Surrogate-model predictions

ML-estimated r2SCAN+rVV10 run on film of Cr2AlC(0001) on Pd2Ge(11-21) finished: work of separation = 4 J m-2